According to ML-DFT (r2SCAN), TiAuIrSn (space group F-43m) has an Im ε_inter at ħω = 1.25 eV of 27. According to ML-DFT (r2SCAN), La2RhAl3 (space group P6/mmm, #191) has a second-order elastic constant C11 of 118 GPa. According to ML-r2SCAN+rVV10 shifted to the HSE06 gap, LaRe3O12 (space group P63/m, #176) has an energy at which direct absorption first reaches 10 per micrometre of 5.4 eV. At the ML-DFT (r2SCAN) level, MgAlF5 (space group C2221) shows a lattice vibrational free energy at 50 K of 67 meV per atom.